W2MnC2 (201) surface (P4/mbm); ML-r2SCAN; surface energy: 2.22 J/m²
Pd3Al (I4/mmm), (103) surface; ML-r2SCAN; surface energy: 1.66 J/m²
a-P0.69Ca0.19Si0.12O2.155; ML-r²SCAN+rVV10 (remark: a learned potential made the glass); formation energy: -2.60 eV/atom
interface of BaSnO3 with CaZrO3, pseudomorphic on SrTiO3(001); an ML model of a dielectric-dependent hybrid + SOC (remark: this method failed a lab check); electron barrier from the first layer into the second: 2.81 eV
GaAl2P3 (Cc), substitutional C impurity at the P site, in the growth regime where the defect forms most readily; ML-r²SCAN with HSE06 band edges (remark: further charges may be stable); formation energy with Fermi level in mid gap: 1.20 eV
Mn2B3 (Cmcm), V(B) migration, path: the easiest; ML-r²SCAN on a learned potential's paths; migration barrier: 0.71 eV
interface of GaAs1−xSbx (x = 0.1875) with ZnSe, pseudomorphic on Si(001); ML-HSE06 + SOC (remark: this method failed a lab check); electron barrier from the first layer into the second: 0.01 eV
SiO2/HfO2 (amorphous, oxide dipole layer with Ac/Nb = 50/50); ML-r2SCAN (remark: a learned potential made the glass; this method failed a lab check; the HfO2 is largely crystalline); threshold shift: -0.388 V